These calculated values have been blurred a little, so none is exact

{"compound": "C", "space_group": "Fd-3m", "system": "Na migration by the interstitial mechanism, diamond-cubic, charge +1", "method": "approximate r2SCAN", "three-dimensional migration energy [eV]": 1.7}
{"compound": "aluminum oxide (Al2O3)", "space_group": "C2/m, #12", "system": "La diffusing interstitially, θ-phase, triply positive", "method": "approximate HSE06", "migration energy along [0 1 0] [eV]": 1.75}
{"compound": "yttrium oxyfluoride (YOF)", "space_group": "R-3m, #166", "system": "S diffusing interstitially, rhombohedral, doubly positive", "method": "approximate r2SCAN", "remark": "In r2SCAN a form with the displaced host atom further from the guest, or the host further rearranged, lies up to 0.6 eV below the lowest compact form; In r2SCAN the search met a form with two or more host atoms on other elements' sites, 2.3 eV under the path's top", "migration barrier within the (0 0 1) plane [eV]": 1.52}
{"compound": "zirconium dioxide (ZrO2)", "space_group": "P21/c, #14", "system": "Na diffusing interstitially, monoclinic, singly positive", "method": "approximate HSE06", "migration barrier within the (-1 0 2) plane [eV]": 2.94}
{"compound": "yttria (Y2O3)", "space_group": "Ia-3, #206", "system": "S diffusing interstitially, bixbyite, doubly negative", "method": "approximate r2SCAN", "remark": "In r2SCAN a form with the displaced host atom further from the guest, or the host further rearranged, lies up to 1.1 eV below the lowest compact form", "three-dimensional migration energy [eV]": 1.84}
{"compound": "MgO", "space_group": "Fm-3m", "system": "C migration by the interstitial mechanism, rock-salt, charge +4", "method": "approximate r2SCAN", "three-dimensional migration energy [eV]": 2.6}
{"compound": "Si3N4", "space_group": "P63/m", "system": "Mn migration by the interstitial mechanism, β-phase, charge +2, unpaired electrons: 5", "method": "approximate HSE06", "migration energy along [0 0 1] [eV]": 0.35}
{"compound": "aluminum nitride (AlN)", "space_group": "P63mc, #186", "system": "O diffusing interstitially, wurtzite, net charge 0", "method": "approximate HSE06", "three-dimensional migration energy [eV]": 2.23}
{"compound": "gallium(III) oxide (Ga2O3)", "space_group": "C2/m, #12", "system": "Cu diffusing interstitially, β-phase, singly positive", "method": "approximate r2SCAN", "migration energy along [0 1 0] [eV]": 0.27}
{"compound": "boron nitride (BN)", "space_group": "F-43m, #216", "system": "Au diffusing interstitially, zinc-blende, singly negative", "method": "approximate r2SCAN", "three-dimensional migration energy [eV]": 4.96}
{"compound": "GaSb", "space_group": "F-43m", "system": "Cr migration by the interstitial mechanism, zinc-blende, charge +1, unpaired electrons: 5", "method": "approximate r2SCAN", "three-dimensional migration energy [eV]": 0.24}
{"compound": "ZnTe", "space_group": "F-43m", "system": "O migration by the interstitial mechanism, zinc-blende, charge 0", "method": "approximate r2SCAN", "three-dimensional migration energy [eV]": 1.03}
{"compound": "rhodium metal (Rh)", "space_group": "Fm-3m, #225", "system": "B diffusing interstitially, fcc", "method": "approximate r2SCAN", "three-dimensional migration energy [eV]": 2.2}
{"compound": "nickel disilicide (NiSi2)", "space_group": "Fm-3m, #225", "system": "vacancy-mediated Zr diffusion on the Ni sublattice, fluorite-type", "method": "approximate r2SCAN", "remark": "In r2SCAN the search met a form with two or more host atoms on other elements' sites, 2.4 eV under the path's top; The r2SCAN search in 96 sites also met a path whose top is at only about 3.2 eV", "energy barrier for migration in at least the [0 1 1] direction [eV]": 3.89}
{"compound": "indium(III) oxide (In2O3)", "space_group": "Ia-3, #206", "system": "Au diffusing interstitially, bixbyite, triply positive", "method": "approximate r2SCAN", "three-dimensional migration energy [eV]": 1.44}
{"compound": "germania (GeO2)", "space_group": "P42/mnm, #136", "system": "Ga diffusing interstitially, rutile, triply positive", "method": "approximate r2SCAN", "migration energy along [0 0 1] [eV]": 0.25}
{"compound": "TiC", "space_group": "Fm-3m", "system": "Sn migration by the vacancy mechanism, rock-salt, on Ti's site, paired with a vacancy of Ti", "method": "approximate r2SCAN", "remark": "The search reached its limit of time before it had tried every likely hop, so a lower path is likelier than usual; In r2SCAN the search met a form with two or more host atoms on other elements' sites, 4.6 eV under the path's top; The C atoms round a vacancy of Ti can bond to each other in many ways, of which a search meets only some", "three-dimensional migration energy [eV]": 5.4}
{"compound": "tungsten diselenide (WSe2)", "space_group": "P63/mmc, #194", "system": "Br diffusing interstitially, bulk 2H, singly positive", "method": "approximate r2SCAN", "migration barrier within the (0 0 1) plane [eV]": 0.89}
{"compound": "molybdenum disulphide (MoS2)", "space_group": "P63/mmc, #194", "system": "Cr diffusing interstitially, bulk 2H, singly positive, unpaired electrons: 5", "method": "approximate r2SCAN", "migration barrier within the (0 0 1) plane [eV]": 0.35}
{"compound": "gallium phosphide (GaP)", "space_group": "F-43m, #216", "system": "Cl diffusing interstitially, zinc-blende, singly negative", "method": "approximate HSE06", "three-dimensional migration energy [eV]": 0.67}
{"compound": "titanium disilicide (TiSi2)", "space_group": "Fddd, #70", "system": "H diffusing interstitially, C54", "method": "approximate r2SCAN", "migration energy along [1 1 0] [eV]": 0.48}
{"compound": "titanium dioxide (TiO2)", "space_group": "I41/amd, #141", "system": "vacancy-mediated Zr diffusion on the Ti sublattice, anatase, net charge -4", "method": "approximate r2SCAN", "remark": "The r2SCAN search in 96 sites also met a path whose top is at only about 2.0 eV", "three-dimensional migration energy [eV]": 2.57}
{"compound": "YF3", "space_group": "Pnma", "system": "Sn migration by the interstitial mechanism, orthorhombic, charge 0", "method": "approximate r2SCAN", "migration energy along [0 1 0] [eV]": 0.42}
{"compound": "copper(I) oxide (Cu2O)", "space_group": "Pn-3m, #224", "system": "Ga diffusing interstitially, cuprite, singly positive", "method": "approximate r2SCAN", "three-dimensional migration energy [eV]": 0.69}